Output of a DFT surrogate

Compound & Symmetry & System & Functional & Remark & Result \\
\hline
25.2Al$_{2}$O$_{3}$·44.9SiO$_{2}$·10.9B$_{2}$O$_{3}$·19TiO$_{2}$ glass & - & - & ML-r2SCAN meta-GGA & a learned potential made the glass & DC dielectric constant 6.40 \\
ZnMoO4 & C2/m & Mo and Zn on each other's sites, charge: 0 & ML-r2SCAN+U & - & antisite pair formation energy (nearby sites) 3.77 eV \\
C$_{8}$H$_{28}$Cl$_{8}$N$_{4}$O$_{2}$Sn & P-1 & - & ML-r2SCAN+rVV10 & - & E$_{f}$ -0.55 eV/atom \\
Ba0.5Sr0.5TiO3/LaScO3 on SrTiO3(001) & - & - & an ML model of a dielectric-dependent hybrid+SOC & this method failed a lab check & band offset CBM(LaScO$_{3}$) − CBM(Ba$_{0.5}$Sr$_{0.5}$TiO$_{3}$) 2.70 eV \\